| Compound | Space group | Case | Functional | Direction-averaged surface stress (tensile positive) [N/m] |
|---|---|---|---|---|
| Mg2InC | P6_3/mmc | (10-10) surface | ML-r²SCAN | 0.81 |
| PdPtSb | Pnma | (1 0 0) surface | ML-r²SCAN | 1.09 |
| La2CaRuO6 | R-3 | (10-11) surface | ML-r²SCAN | 0.62 |
| Ni2C | Pnnm | (0 1 0) surface | ML-r²SCAN | 2.27 |